Machine-learning estimates, not calculations

Formula & Symmetry & Case & Functional & Binding energy when E_F lies at the host's own trapped hole's level [eV] \\
\hline
HfO2 & Pca21 & one F atom in place of a host O atom in the first coordination shell of one Lu atom in place of a host Hf atom & surrogate HSE06 & 0.11 \\